amorphous Al67Si14Mg12Sc7 oxide
functional: ML-hybrid DFT (HSE06)
remark: a learned potential made the glass
estimated gap with tail states: 5.32 eV